Neural-network predictions for materials that may not exist.

ML-r2SCAN+rVV10 predicts that trigonal PtSe2 (0001) on top of hexagonal Y5Ge3 (0001) has a minimum atom–atom distance between film and substrate of 2.73 Å. ML-r2SCAN+rVV10 predicts that Fd-3m LaPt2(111) on R-3m RbYS2(10-14) has a minimum atom–atom distance between film and substrate of 2.45 Å. ML-r2SCAN+rVV10 gives orthorhombic HfSi (001) on top of orthorhombic ZrGeTe4 (010) a minimum atom–atom distance between film and substrate of 2.64 Å. ML-r2SCAN+rVV10 predicts that monoclinic La2Si2O7 (011) on top of fcc Cu (110) has a minimum atom–atom distance between film and substrate of 1.98 Å. ML-r2SCAN+rVV10 gives orthorhombic K2SO4 (001) on top of tetragonal BaTe2 (112) a minimum atom–atom distance between film and substrate of 2.76 Å. ML-r2SCAN+rVV10 predicts that α-SrTa2O6 (001) on top of cubic TiN (100), fit 2 has a minimum atom–atom distance between film and substrate of 2.00 Å. ML-r2SCAN+rVV10 predicts that rhombohedral Te4O9 (0001) on top of monoclinic MgWO4 (010) has a minimum atom–atom distance between film and substrate of 2.48 Å. ML-r2SCAN+rVV10 gives hexagonal Ru (0001) on top of orthorhombic perovskite BaTiO3 (100) a minimum atom–atom distance between film and substrate of 2.12 Å. ML-r2SCAN+rVV10 gives Pm-3m SrZrO3(110) on R-3m CsICl2(11-20) a minimum atom–atom distance between film and substrate of 2.62 Å. ML-r2SCAN+rVV10 predicts that cubic LaRh2 (111) on top of orthorhombic BeSiN2 (010) has a minimum atom–atom distance between film and substrate of 2.11 Å. ML-r2SCAN+rVV10 predicts that cubic ZrRh3 (110) on top of cubic La (111), fit 2 has a minimum atom–atom distance between film and substrate of 2.58 Å. ML-r2SCAN+rVV10 predicts that cubic HfO2 (111) on top of SiC (100) (F-43m) has a minimum atom–atom distance between film and substrate of 1.57 Å.